At the ML-r2SCAN+rVV10 level, tetragonal BaPtV (space group No. 109) shows a Poisson's ratio of 0.333.